Estimates for ideal, clean interfaces

ML-r2SCAN+rVV10 run on Pnma IrGe(011) on Cmcm SrSn(010) finished: work of separation per unit area = 1.45 J/m2
ML-r2SCAN+rVV10 run on C2/m CuAl(11-2) on P21/m Ta2Se3(10-1) finished: work of separation per unit area = 0.9 J/m2
ML-r2SCAN+rVV10 run on TaRu (111)/CoGa (110) stack finished: work of separation per unit area = 4.12 J/m2
ML-r2SCAN+rVV10 run on aluminum (110)/gold(I) iodide (001) stack (remark: this method failed a lab check: work of separation) finished: work of separation per unit area = 0.35 J/m2
ML-r2SCAN+rVV10 run on cerium (111) in contact with Al-terminated aluminum diboride (0001) (remark: this method has passed no lab check, and failed one on pairs that react) finished: interface separation energy = 2.4 J/m2
ML-r2SCAN+rVV10 run on Ta2Se (001)/indium fluoride (10-14) stack (remark: this method failed a lab check: work of separation) finished: work of separation per unit area = 0.63 J/m2
ML-r2SCAN+rVV10 run on zirconium triselenide (001)/lithium hydride (100) stack finished: work of separation per unit area = 0.41 J/m2
ML-r2SCAN+rVV10 run on ruthenium dioxide (101)/AlO2H (100) stack (remark: this method failed a lab check: work of separation) finished: work of separation per unit area = 2.16 J/m2
ML-r2SCAN+rVV10 run on Ti3AlN (110)/chromium monoboride (010) stack finished: work of separation per unit area = 5.76 J/m2
ML-r2SCAN+rVV10 run on molybdenum phosphide (10-10)/ZrRu (110) stack finished: work of separation per unit area = 4.17 J/m2
ML-r2SCAN+rVV10 run on Pm-3m BaSnO3(110) on Pnma Na2S5(110) finished: work of separation per unit area = 0.81 J/m2
ML-r2SCAN+rVV10 run on tin (100)/platinum manganese (110) stack finished: work of separation per unit area = 2.4 J/m2
ML-r2SCAN+rVV10 run on tungsten (110) in contact with ruthenium dioxide (100) (remark: this method has passed no lab check, and failed one on pairs that react) finished: interface separation energy = 4.39 J/m2
ML-r2SCAN+rVV10 run on titanium monosilicide (001)/YbIn (100) stack finished: work of separation per unit area = 2.22 J/m2
ML-r2SCAN+rVV10 run on R3m GeTe(11-20) on F-43m LiZnN(110) finished: work of separation per unit area = 0.91 J/m2
ML-r2SCAN+rVV10 run on YNi2 (110)/silica (100) [P41212] stack (remark: this method failed a lab check: work of separation) finished: work of separation per unit area = 3.9 J/m2